The following values are all machine-learning estimates of the named functional's results, rather than calculations or measurements. Some random noise has been added.

The ML-predicted HSE data give the pair binding energy (neutral pair from neutral constituents, positive = bound) for a pair made of Hf-site Ag and the B interstitial in monoclinic HfO2 as 6.6 eV.
With the ML-predicted HSE functional, the E_bind (neutral defects, energy cost of separating the pair) for a nearest-neighbor Nbᵢ–Mn_Hf pair in monoclinic hafnia works out to 7.1 eV.
When Mo_{i}-Te_{O} in α-SnO (#129) is treated with ML-predicted HSE, the binding energy Eb for neutral pair from neutral constituents (> 0 is attractive) is -0.1 eV.
When the complex formed by Bi replacing O and Cl replacing O in rhombohedral AlLaO3 is treated with ML-predicted HSE, the binding energy (positive if they attract) (between neutral defects) is 2.8 eV.
For a pair made of an Al interstitial and a substitutional Zn impurity at the Si site (Al_i–Zn_Si) in zircon-type ZrSiO4, the binding energy (positive if they attract) (between neutral defects) at the ML-predicted HSE level of theory is 8.3 eV.
Based on ML-predicted HSE, the binding energy Eb for neutral pair from neutral constituents (positive = bound) for a vacancy–nickel defect pair (V_Ga–Ni_i) in zinc-blende GaSb (#216) is estimated at 2.12 eV.
According to ML-predicted HSE, the pair binding energy (> 0 is attractive) for neutral defects for a nearest-neighbor As(O)–In(Si) pair in Si2N2O (Cmc2_1) equals about 1.35 eV.
Estimated binding energy (neutral defects, positive = bound) for the lithium-titanium pair (Li_i–Ti_i) in C (No. 227) (ML-predicted HSE): 3.6 eV.
For reference, the ML-predicted HSE association energy (positive means attraction) for neutral pair from neutral constituents for a complex of a W interstitial defect and a N interstitial defect in InGaZnO4 (P2/m, No. 10, atomically ordered alloy) is 5.06 eV.
ML-predicted HSE | a Pd atom occupying a Ga lattice site adjacent to a Cr interstitial in 3C-GaP | E$_{b}$ for neutral pair from neutral constituents (isolated defects minus complex) | 1.90 eV
This section concerns Ru_In-Zr_In in zincblende InP (F-43m), whose binding energy (positive if they attract) (between neutral defects) in ML-predicted HSE is 0.23 eV.
At the ML-predicted HSE level, the association energy (neutral pair from neutral constituents, positive means attraction) for a Pd atom occupying a Ti lattice site paired with a vanadium interstitial in rutile (TiO2) is 4.1 eV.
For a defect pair in MoS2 monolayer with H at a site normally held by S next to one As atom in place of a host S atom, we find the ML-predicted HSE binding energy (cost of moving the two defects far apart, all species neutral) to be 1.1 eV.
The short answer is that the ML-predicted HSE pair binding energy for neutral defects (> 0 is attractive) for the Fe-Fe pair (Fe<sub>i</sub>–Fe<sub>i</sub>) in ZnO is 1.2 eV.
What does ML-predicted HSE give for the binding energy E_b for neutral defects (isolated defects minus complex) of interstitial Cl next to interstitial Nb in 2H-WS2 (P63/mmc)? about 1.89 eV.
Turning to Ga-site Ru adjacent to Ga-site Sn in GaP, the ML-predicted HSE binding energy (positive if they attract) (between neutral defects) amounts to 0.23 eV.
